Surrogate-model predictions

Fm-3m Ni(110)/P63/mmc PtSb(10-11) stack
functional: ML-estimated r2SCAN+rVV10
interface separation energy: 3.06 J m⁻²

I41md NbP(101) on P-3m1 PtTe2(0001)
functional: ML-estimated r2SCAN+rVV10
interface separation energy: 1.14 J m⁻²

P63/mmc Nb2GaC(0001)/Pbam Bi2Al4O9(010) stack
functional: ML-estimated r2SCAN+rVV10
remark: this method failed a lab check: work of separation
interface separation energy: 2.75 J m⁻²

PtSi(210) (MnP type)–Sr(001) interface
functional: ML-estimated r2SCAN+rVV10
remark: this method has passed no lab check, and failed one on pairs that react
work of interfacial separation per unit area: 2.18 J m⁻²

R-3m Ti5Al2C3(0001)/Cmce KO(111) stack
functional: ML-estimated r2SCAN+rVV10
remark: this method failed a lab check: work of separation
interface separation energy: 0.43 J m⁻²

P213 PtAl(111) on Fm-3m CeO2(111)
functional: ML-estimated r2SCAN+rVV10
remark: this method failed a lab check: work of separation
interface separation energy: 1.79 J m⁻²

P-4m2 InGaAs2(001) [zincblende (100)]/Pnnm OsP2(101) stack
functional: ML-estimated r2SCAN+rVV10
interface separation energy: 1.7 J m⁻²

Cmce Ga(100) on Fm-3m Cu(111)
functional: ML-estimated r2SCAN+rVV10
interface separation energy: 2.53 J m⁻²

P63/mmc Ti3AlC2(0001) on P63mc GaN(10-10)
functional: ML-estimated r2SCAN+rVV10
remark: this method failed a lab check: work of separation
interface separation energy: 3.98 J m⁻²

R-3m CuRhO2(01-12)/P42/mnm SnO2(100) stack
functional: ML-estimated r2SCAN+rVV10
interface separation energy: 1.18 J m⁻²

I4/mmm La2BiO2(101)/P-3m1 HfS2(0001) stack
functional: ML-estimated r2SCAN+rVV10
remark: this method failed a lab check: work of separation
interface separation energy: 0.86 J m⁻²

P63/mcm Zr5Si3(10-10) on P63/mcm Hf5Ge3(10-10)
functional: ML-estimated r2SCAN+rVV10
interface separation energy: 4.91 J m⁻²

Al(111) on KTaO3(110) (cubic perovskite structure)
functional: ML-estimated r2SCAN+rVV10
remark: this method failed a lab check: a work of adhesion's change between two substrates
work of interfacial separation per unit area: 1.06 J m⁻²

R-3c Al2O3(0001) on R-3m Cs2O(0001)
functional: ML-estimated r2SCAN+rVV10
interface separation energy: 1.23 J m⁻²

P63/mcm Zr5Si3(0001)/F-43m GaAs(111)B stack
functional: ML-estimated r2SCAN+rVV10
remark: this method failed a lab check: work of separation
interface separation energy: 2.81 J m⁻²

Fm-3m ThGe(100) on Fm-3m PbF2(110)
functional: ML-estimated r2SCAN+rVV10
remark: this method failed a lab check: work of separation
interface separation energy: 1.03 J m⁻²